Learned estimates of DFT results for materials that may not exist

SrGdAuTe3 [Cmcm] (at 300 K) was studied in ML-r²SCAN+rVV10, where its 4ph percentage of the scattering rate of heat-carrying modes equals 17.0.

Within ML-r²SCAN+U, gallium oxide hydroxide [Pnma] (at 300 K) is found to have a 4ph percentage of the scattering rate of heat-carrying modes of 4.93.

TlFeSe2 [C2/m] (at 300 K) was studied in ML-r²SCAN+rVV10, where its 4ph percentage of the scattering rate of heat-carrying modes equals 28.9.

Na4ZrO4 [P2/m] (at 300 K) was studied in ML-r²SCAN, where its 4ph percentage of the scattering rate of heat-carrying modes equals 8.8.

Cd2GaCr3S8 [R-3m] (at 300 K) was studied in ML-r²SCAN, where its 4ph percentage of the scattering rate of heat-carrying modes equals 6.3.

Within ML-r²SCAN, SrSiRuO5 [C2/c] (at 300 K) is found to have a 4ph percentage of the scattering rate of heat-carrying modes of 9.0.

Within ML-r²SCAN, ScZnInW8S21 [Cmcm] (at 300 K) is found to have a 4ph percentage of the scattering rate of heat-carrying modes of 6.5.

Within ML-r²SCAN, LiTlZnSe2 [C2/m] (at 300 K) is found to have a 4ph percentage of the scattering rate of heat-carrying modes of 23.8.

Within ML-r²SCAN, Li2MgZnSi4O11 [P-1] (at 300 K) is found to have a 4ph percentage of the scattering rate of heat-carrying modes of 19.6.

Within ML-r²SCAN+rVV10, RbK2BiSe3 [P2_13] (at 300 K) is found to have a 4ph percentage of the scattering rate of heat-carrying modes of 12.2.

Pr2ZnPtO6 [P2_1/c] (at 300 K) was studied in ML-r²SCAN, where its 4ph percentage of the scattering rate of heat-carrying modes equals 6.7.

TlBa2TaO6 [P1] (at 300 K) was studied in ML-r²SCAN, where its 4ph percentage of the scattering rate of heat-carrying modes equals 17.1.

Within ML-r²SCAN+rVV10, CaSnS3 [Pnma] (at 300 K) is found to have a 4ph percentage of the scattering rate of heat-carrying modes of 6.8.

strontium oxyorthosilicate [R3m] (at 300 K) was studied in ML-r²SCAN, where its 4ph percentage of the scattering rate of heat-carrying modes equals 15.6.

ZnAu2F8 [P2_1/c] (at 300 K) was studied in ML-r²SCAN, where its 4ph percentage of the scattering rate of heat-carrying modes equals 16.7.

K2TlYF6 [Fm-3m] (at 300 K) was studied in ML-r²SCAN, where its 4ph percentage of the scattering rate of heat-carrying modes equals 35.5.